Estimates, from a fitted model

Columns: ML-estimated bulk modulus [gigapascals]; ML-estimated Debye characteristic temperature [K]; ML-estimated melting point [kelvin]
YCO₃F is 110 488 1429
Ag₀.₁₄Mg₀.₈₆N is 120 607 1542
Rb2SBr6 is 16 140 800
MnRhV is 170 363 1603
NbAl₀.₂₈₉₂C₀.₆₇₄₈ is 220 596 2517
ErCl₃O₆ is 26 223 554
YbP₀.₂As₀.₈O₄ is 130 431 1899
CaBi is 36 170 1332